Task: estimate the ML-r2SCAN with HSE06 band edges result for the 4H-SiC (0001)–MgAg interface (remark: this method failed a lab check).
Answer: n-SBH 1.43 eV

Task: estimate the ML-r2SCAN with HSE06 band edges result for Nb5Si3 on GaN(0001) (remark: this method failed a lab check).
Answer: n-SBH 1.03 eV

Task: estimate the ML-r2SCAN with HSE06 band edges result for the 3C-SiC (110)–LaCu2 interface (remark: this method failed a lab check).
Answer: n-SBH 0.69 eV

Q: What does ML-r2SCAN with HSE06 band edges give for the CdSe (0001)–HfOs interface (remark: this method failed a lab check)?
A: The n-SBH is -0.45 eV.

Q: What does ML-r2SCAN with HSE06 band edges give for the AlGaN2 (000-1)–AuCu3 interface (remark: this method failed a lab check)?
A: The n-SBH is 3.03 eV.

Task: estimate the ML-r2SCAN with HSE06 band edges result for the AlGaN2 (000-1)–Hf2Ni interface (remark: this method failed a lab check).
Answer: n-SBH 1.35 eV

Task: estimate the ML-r2SCAN with HSE06 band edges result for the InP (110)–ScCu interface (remark: this method failed a lab check).
Answer: n-SBH 0.15 eV

Q: What does ML-r2SCAN with HSE06 band edges give for the GaAs (100)–Ni3Si interface (remark: this method failed a lab check)?
A: The n-SBH is 0.68 eV.

Task: estimate the ML-r2SCAN with HSE06 band edges result for the 3C-SiC (110)–PtTe2 interface (remark: this method failed a lab check).
Answer: n-SBH 0.50 eV

Q: What does ML-r2SCAN with HSE06 band edges give for TiS on diamond(111) (remark: this method failed a lab check)?
A: The n-SBH is 3.98 eV.

Q: What does ML-r2SCAN with HSE06 band edges give for the diamond (100)–Os interface (remark: this method failed a lab check)?
A: The n-SBH is 4.43 eV.

Q: What does ML-r2SCAN with HSE06 band edges give for the GaN (10-10)–PdSi interface (remark: this method failed a lab check)?
A: The n-SBH is 0.83 eV.

Task: estimate the ML-r2SCAN with HSE06 band edges result for the H-terminated diamond (111)–TiAl interface (remark: this method failed a lab check).
Answer: n-SBH 4.81 eV

Q: What does ML-r2SCAN with HSE06 band edges give for the Ge (100)–RhBi interface (remark: this method failed a lab check)?
A: The n-SBH is 0.65 eV.

Q: What does ML-r2SCAN with HSE06 band edges give for the GaN (10-10)–Ni2Si interface (remark: this method failed a lab check)?
A: The n-SBH is 0.95 eV.

Q: What does ML-r2SCAN with HSE06 band edges give for the ZnO (0001)–Ni3Ge interface (remark: this method failed a lab check)?
A: The n-SBH is 0.33 eV.

Task: estimate the ML-r2SCAN with HSE06 band edges result for the AlGaAs2 (110)–ScCo interface (remark: this method failed a lab check).
Answer: n-SBH 0.62 eV

Q: What does ML-r2SCAN with HSE06 band edges give for the c-BN (001)–ErSi interface (remark: this method failed a lab check; 4f levels left out)?
A: The n-SBH is 3.41 eV.

Q: What does ML-r2SCAN with HSE06 band edges give for VPt2 on 6H-SiC(0001) (remark: this method failed a lab check)?
A: The n-SBH is 1.57 eV.

Task: estimate the ML-r2SCAN with HSE06 band edges result for YRh5 on 4H-SiC(0001) (remark: this method failed a lab check).
Answer: n-SBH 1.36 eV

Task: estimate the ML-r2SCAN with HSE06 band edges result for the InP (100)–VH2 interface (remark: this method failed a lab check).
Answer: n-SBH 0.20 eV

Q: What does ML-r2SCAN with HSE06 band edges give for Ta2B on Ga2AsP(001) (remark: this method failed a lab check)?
A: The n-SBH is 0.93 eV.

Q: What does ML-r2SCAN with HSE06 band edges give for W2B on GaAs(001) (remark: this method failed a lab check)?
A: The n-SBH is 0.62 eV.

Task: estimate the ML-r2SCAN with HSE06 band edges result for the AlN (0001)–Ti3Pd5 interface (remark: this method failed a lab check).
Answer: n-SBH 2.85 eV

Task: estimate the ML-r2SCAN with HSE06 band edges result for the Si (110)–Hf2Au interface (remark: this method failed a lab check).
Answer: n-SBH 0.33 eV

Q: What does ML-r2SCAN with HSE06 band edges give for the AlGaAs2 (001)–NiZn interface (remark: this method failed a lab check)?
A: The n-SBH is 0.90 eV.

Task: estimate the ML-r2SCAN with HSE06 band edges result for ScSn2 on 3C-SiC(001) (remark: this method failed a lab check).
Answer: n-SBH 0.24 eV

Q: What does ML-r2SCAN with HSE06 band edges give for ScIn3 on ZnO(0001) (remark: this method failed a lab check)?
A: The n-SBH is -0.59 eV.

Task: estimate the ML-r2SCAN with HSE06 band edges result for the 3C-SiC (110)–In interface (remark: this method failed a lab check).
Answer: n-SBH 0.69 eV

Q: What does ML-r2SCAN with HSE06 band edges give for the Ge (111)–ZrAg interface (remark: this method failed a lab check)?
A: The n-SBH is 0.47 eV.

Task: estimate the ML-r2SCAN with HSE06 band edges result for the AlGaN2 (0001)–Zr5Si3 interface (remark: this method failed a lab check).
Answer: n-SBH 0.72 eV

Q: What does ML-r2SCAN with HSE06 band edges give for the H-terminated diamond (111)–AuGa2 interface (remark: this method failed a lab check)?
A: The n-SBH is 4.80 eV.